Learned estimates of DFT results for real and hypothetical materials (not first-principles results)

Q: What does ML-r²SCAN give for a (0001)-oriented surface of WLu6O12 (R-3)?
A: The IP is 6.20 eV.

Task: estimate the ML-r2SCAN+rVV10 result for a (001)-oriented surface of ScSbO3 (P2_1/m).
Answer: IP 5.52 eV

Q: What does ML-r²SCAN give for a (101)-oriented surface of ZrPbCoPoO6 (C2/c)?
A: The IP is 4.81 eV.

Q: What does ML-r2SCAN+rVV10 give for a (11-2)-oriented surface of ZnI2 (zinc iodide) (P1)?
A: The IP is 6.34 eV.

Task: estimate the ML-r²SCAN result for the (112) surface of ZnSnF4 (Pnna).
Answer: IP 6.41 eV

Task: estimate the ML-r²SCAN result for the (010) surface of ThZrTa2N6 (Pmc21).
Answer: IP 5.34 eV

Q: What does ML-r²SCAN give for a (101)-oriented surface of YP3O9 (yttrium metaphosphate) (P2_1/m)?
A: The IP is 7.44 eV.

Task: estimate the ML-r²SCAN result for a (10-10)-oriented surface of 6H-Ru2NdBa3O9 (remark: 4f levels left out).
Answer: IP 2.19 eV

Task: estimate the ML-r²SCAN result for the (001) surface of ZnSiF6 (P1).
Answer: IP 10.19 eV

Task: estimate the ML-r2SCAN+rVV10 result for a (011)-oriented surface of RbNaN2H4 (Pnma).
Answer: IP 3.34 eV

Q: What does ML-r²SCAN give for a (010)-oriented surface of CdAl2O4 (cadmium aluminate) (Pccn)?
A: The IP is 5.99 eV.

Q: What does ML-r2SCAN+rVV10 give for the (110) surface of Cs4OCl2 (Cmmm)?
A: The IP is 2.25 eV.